Q: What does ML-r2SCAN with HSE06 band edges give for a ScGa3 contact on GaSb(100) (remark: this method failed a lab check)?
A: The n-type barrier height is 0.22 eV.

Q: What does ML-r2SCAN with HSE06 band edges give for an ErGa2 contact on Ge(110) (remark: this method failed a lab check; 4f levels left out)?
A: The n-type barrier height is 0.46 eV.

Q: What does ML-r2SCAN with HSE06 band edges give for ScPt3 on Si(001), with segregated In (remark: this method failed a lab check)?
A: The n-type barrier height is 0.56 eV.

Task: estimate the ML-r2SCAN with HSE06 band edges result for Mo2N on InGaAs2(110) (remark: this method failed a lab check).
Answer: n-type barrier height -0.16 eV

Q: What does ML-r2SCAN with HSE06 band edges give for VNi2 on H-terminated diamond(001) (remark: this method failed a lab check)?
A: The n-type barrier height is 4.74 eV.

Task: estimate the ML-r2SCAN with HSE06 band edges result for a TiIr3 contact on Si(111), with Ga segregated at the interface (remark: this method failed a lab check).
Answer: n-type barrier height 0.70 eV

Task: estimate the ML-r2SCAN with HSE06 band edges result for a Hf5Ga3 contact on α-Ga2O3(0001) (remark: this method failed a lab check).
Answer: n-type barrier height -0.03 eV

Q: What does ML-r2SCAN with HSE06 band edges give for Ca2In on GaAs(110) (remark: this method failed a lab check)?
A: The n-type barrier height is 0.52 eV.

Q: What does ML-r2SCAN with HSE06 band edges give for a VCoSi contact on Si(100) (remark: this method failed a lab check)?
A: The n-type barrier height is 0.57 eV.

Task: estimate the ML-r2SCAN with HSE06 band edges result for a BaGe contact on AlN(0001) (remark: this method failed a lab check).
Answer: n-type barrier height 1.57 eV

Task: estimate the ML-r2SCAN with HSE06 band edges result for a VIr3 contact on AlGaN2(0001) (remark: this method failed a lab check).
Answer: n-type barrier height 2.35 eV

Q: What does ML-r2SCAN with HSE06 band edges give for a ZrNi2Ga contact on 3C-SiC(110) (remark: this method failed a lab check)?
A: The n-type barrier height is 0.63 eV.

Q: What does ML-r2SCAN with HSE06 band edges give for a MoNi3 contact on Ge(100) (remark: this method failed a lab check)?
A: The n-type barrier height is 0.58 eV.

Q: What does ML-r2SCAN with HSE06 band edges give for a Ca3Au contact on β-Ga2O3(010) (remark: this method failed a lab check)?
A: The n-type barrier height is 0.16 eV.

Task: estimate the ML-r2SCAN with HSE06 band edges result for BaGe on ZnO(0001) (remark: this method failed a lab check).
Answer: n-type barrier height -0.79 eV

Q: What does ML-r2SCAN with HSE06 band edges give for a HfRu contact on CdSe(10-10) (remark: this method failed a lab check)?
A: The n-type barrier height is -0.20 eV.